{"formula": "CaThP2", "sg": "I41/amd", "xc": "ML-r2SCAN", "electronic dielectric constant": 11.7}
{"formula": "GaSb covered by Zr0.8Nb0.2O2.1", "xc": "ML-r²SCAN with hybrid band edges", "remark": "a learned potential made the glass; this method failed a lab check", "electron tunneling barrier [eV]": 1.33}
{"formula": "monoclinic PtZnSr2O6", "sg": "P2_1/c", "xc": "ML-r2SCAN", "Drude plasma frequency [eV]": 1.37}
{"formula": "Bi (0001)/ML arsenene", "xc": "ML-r²SCAN+rVV10", "unrelaxed W_sep [J/m2]": 0.30}
{"formula": "ScAu on top of InP (110)", "xc": "ML-r2SCAN", "interface energy [J/m2]": -0.32}
{"formula": "orthorhombic Ti2Zr6Pb16Ca9O25Se2S14", "sg": "Fmm2", "xc": "ML-r2SCAN", "estimated bandgap energy [eV]": 1.29}
{"formula": "tetragonal HgGa2ZnSe4", "sg": "I-42d", "case": "Se on the Hg site, Δμ at the growth limit of lowest defect ΔH_f", "xc": "ML-r²SCAN+rVV10 with HSE06 band edges", "remark": "further charges may be stable", "formation energy with the Fermi level at midgap [eV]": 1.43}
{"formula": "tetragonal ZnCo4Fe3", "sg": "P4/mmm", "xc": "ML-r2SCAN", "Drude plasma frequency [eV]": 5.92}
{"formula": "IrO2 (110)/ML h-BN", "xc": "ML-r²SCAN+rVV10 with HSE06 band edges", "remark": "this method failed a lab check", "E_c − E_F at the interface [eV]": 3.95}
{"formula": "orthorhombic AlCsSb4", "sg": "Pnma", "case": "(210) surface plane", "xc": "ML-r²SCAN+rVV10", "surface energy γ [J/m2]": 0.50}
{"formula": "Pt3Sn (111)–NaCl (110) interface", "xc": "ML-r²SCAN+rVV10 with HSE06 band edges", "E_c − E_F at the interface [eV]": 3.39}
{"formula": "orthorhombic Sr3P4", "sg": "Fdd2", "xc": "ML-r2SCAN", "hole effective mass [m_0]": 1.84}
{"formula": "Ba2MoO3F4", "sg": "R-3m", "case": "(01-18) surface, from the bulk band edges", "xc": "ML-HSE06", "valence band maximum below the vacuum level [eV]": 8.13}
{"formula": "LiLa2SbO6", "sg": "P21/c", "case": "at 300 K", "xc": "ML-r2SCAN", "κ_lat without phonon-isotope scattering [W/(m·K)]": 2.59}
{"formula": "S35Ge28Si18Se12Sb7 glass", "xc": "an ML model of a learned potential", "mass density (ρ) [g/cm³]": 3.17}
{"formula": "Fd-3m LaNi2(100) on Pn-3m SiC2N4(100)", "xc": "ML-r²SCAN+rVV10 with HSE06 band edges", "remark": "this method failed a lab check", "E_c − E_F at the interface [eV]": 2.20}